# Approximate values from a learned model for known or invented materials (not first-principles results)

According to ML-r2SCAN meta-GGA, FrKF₂(210) (Fm3̄m) (from the bulk band edges) has an ionization potential (IP) of 5.6 eV.

According to ML-r2SCAN+rVV10 with HSE06 band edges, Ba₂HfS₄(001) deposited on Rb₂O(111) has a valence-band offset (film minus the substrate) of -1.3 eV.

At the ML-r2SCAN+rVV10 level, Re(0001) on TiSi-ended Ti5Si3(10−11) (Mn5Si3 structure) (remark: this method failed a lab check) shows a reversible work per unit area to separate the interface into two free surfaces of 4.3 J/m2.

At the ML-r2SCAN+D4 level, W₂SeSO₁₀ (P1̄) shows an incompressibility of 36 GPa.

According to ML-r2SCAN meta-GGA, Gd₆Ni₂₃C (Fm3̄m) has an incompressibility of 148 GPa.

At the ML-r2SCAN meta-GGA level, SnTaMn (Imma) shows a predicted bandgap energy of 0.0 eV.

According to ML-r2SCAN+rVV10, C₁₂H₁₀VN₂O₆ (Cc) has an incompressibility of 22 GPa.

According to ML-r2SCAN+rVV10, non-crystalline B₂O₃-Li₂O-P₂O₅-SiO₂ (26.1 mol% SiO₂, 22.6 mol% Li₂O and 13.9 mol% P₂O₅, balance B₂O₃) (remark: a learned potential made the glass) has an energy of formation from the elements of -2.6 eV atom⁻¹.

At the ML model of a dielectric-dependent hybrid + SOC level, PbHfO3/PbZr0.5Hf0.5O3 on CaZrO3(001) (remark: this method failed a lab check) shows a conduction-band offset (second layer minus the first layer) of 0.0 eV.

According to ML-r2SCAN meta-GGA, BaRh2GaP (I4mm) has a shear modulus of 46 GPa.

At the ML-r2SCAN+U+rVV10 and HSE06 level, Hf₂MgO₆ (C2/m) shows an ε_∞ of 3.7.

At the ML-r2SCAN meta-GGA level, BaPbSe₂(010) (Cmcm) shows a surface energy γ of 0.3 J/m2.

According to ML-r2SCAN with hybrid band edges, a WSe₂ monolayer channel with an a-Er₀.₇P₀.₃O₀.₉₁N₀.₃₉ dielectric (remark: a learned potential made the glass; this method failed a lab check; 4f levels left out) has a conduction-band offset (insulator minus the semiconductor) of 2.3 eV.

According to ML-r2SCAN+rVV10, BeS(100) with an InSe(0001) [P6₃/mmc] overlayer (remark: this method failed a lab check) has a work per unit area to separate the interface into two free surfaces of 0.3 J/m2.

According to ML-r2SCAN+rVV10 with HSE06 band edges, the MgAg(110)/KBiS₂(101̄4) contact (remark: this method failed a lab check) has an electron Schottky barrier of -0.2 eV.

At the ML-r2SCAN+rVV10 level, BaAgP (P6₃/mmc) shows an effective mass of a hole (m*_h) of 0.22 m0.